Rough figures, taken from calculations and perturbed at random.

In the approximate DFT (r2SCAN) description of Pt3Be on amorphous Al2O3 (remark: a learned potential made the glass), the unrelaxed work of adhesion is 1.87 J/m².
[approximate DFT (r2SCAN)] The unrelaxed work of adhesion for a-ZrO2 with a largely disordered Hf3Pt overlayer, with 4.5 O/nm² at the interface (remark: a learned potential made the glass) is about 4.28 J/m².
Q: What is the approximate r2SCAN+rVV10 rigid work of separation for monolayer GaSe on NbN(100)? A: 1.1 J/m².
The unrelaxed work of adhesion for a-ZrO2 with a crystalline Al3Tc overlayer, with 2 O/nm² at the interface (remark: a learned potential made the glass), according to approximate DFT (r2SCAN), is about 2.6 J/m².
The approximate DFT (r2SCAN) result for the unrelaxed work of adhesion of crystalline NbTaN2 on amorphous ZrO2 with 2 O/nm² between them (remark: a learned potential made the glass) is about 3.53 J/m².
Evaluating the unrelaxed work of adhesion for a-ZrO2 with an AlCa overlayer (remark: a learned potential made the glass) with approximate DFT (r2SCAN) gives 2.5 J/m².
Question: For a-ZrO2 with a largely disordered Cd3Ir overlayer, with 4.5 O/nm² at the interface (remark: a learned potential made the glass), what is the unrelaxed work of adhesion in approximate DFT (r2SCAN)? Answer: about 2.8 J/m².
Going by approximate r2SCAN+rVV10, the rigid work of separation for the 1L tungsten disulfide/lead (110) interface should be 0.08 J/m².
According to approximate DFT (r2SCAN), the unrelaxed work of adhesion for a-HfO2 with a FeNb overlayer (remark: a learned potential made the glass) equals 3.0 J/m².
The rigid work of separation obtained with approximate r2SCAN+rVV10 for monolayer PdS2 on Tl(0001) is 0.8 J/m².
The short answer is that the approximate r2SCAN+rVV10 rigid work of separation for the 1L tungsten disulfide/indium (101) interface is 0.5 J/m².
The approximate DFT (r2SCAN) value of the unrelaxed work of adhesion for crystalline Nb3Ta on amorphous Al2O3 with 4.5 O/nm² between them (remark: a learned potential made the glass) is about 1.84 J/m².
In the case of the 1L antimonene/platinum (111) interface, the rigid work of separation from approximate r2SCAN+rVV10 is 2.05 J/m².
Using approximate DFT (r2SCAN), we find that the unrelaxed work of adhesion for a-Al2O3 with a crystalline magnesium overlayer (remark: a learned potential made the glass) is about 1.2 J/m².
[approximate DFT (r2SCAN)] The unrelaxed work of adhesion for a-Al2O3 with a crystalline Mo3TiC4 overlayer, with 7 O/nm² at the interface (remark: a learned potential made the glass) is 1.4 J/m².
At the approximate DFT (r2SCAN) level, the unrelaxed work of adhesion for a-HfO2 with a crystalline Hf3MoN4 overlayer (remark: a learned potential made the glass) is 2.74 J/m².
For crystalline CrNb on amorphous Al2O3 with 2 O/nm² between them (remark: a learned potential made the glass), the unrelaxed work of adhesion expected from approximate DFT (r2SCAN) is 3.00 J/m².
Within approximate DFT (r2SCAN), the unrelaxed work of adhesion for crystalline Nb3MoC4 on amorphous ZrO2 with 4.5 O/nm² between them (remark: a learned potential made the glass) comes to 2.46 J/m².
